Machine-learning estimates, not calculations

{"formula": "Si", "case": "Mn-Mn pair (Mn_{i}–Mn_{i})", "xc": "ML-predicted HSE06", "remark": "shallow levels aren't counted", "E(2+/1+) - E_VBM [eV]": 0.69}
{"formula": "rutile SnO2", "sg": "P42/mnm", "case": "P-Sn pair (P_{O}–Sn_{i})", "xc": "surrogate HSE06", "remark": "shallow levels aren't counted", "E(3+/1+) - E_VBM [eV]": 2.32}